Surrogate-model predictions for real and hypothetical materials (not calculations):

Formula, Symmetry, Method, Electron effective mass [electron masses]
HfMgN2, R-3m, ML-r2SCAN, 0.37
RbLi2YCl6, R-3, ML-r2SCAN+rVV10, 4.9
Pb2SrRb2S4, C2/m, ML-r2SCAN+rVV10, 0.44
BaLi4Sb2, R-3m, ML-r2SCAN+rVV10, 0.44
AgTiZrGdO6, C2/c, ML-r2SCAN, 2.13
C12H14ClF6N6Sb, P2_1/c, ML-r2SCAN+rVV10, 7.0
Mo2ZnK2O8, R-3m, ML-r2SCAN+rVV10, 6.0
ArSe2, P2, ML-r2SCAN+rVV10, 0.65
In2BeP2BrF, Pmn2_1, "ML-r2SCAN, without spin-orbit coupling", 0.235
Cd2ZnPSCl, Cc, ML-r2SCAN, 0.209
LaSc2IO8, Cmmm, ML-r2SCAN, 0.82
Ca2CeUO6, Fm-3m, ML-r2SCAN+U, 2.8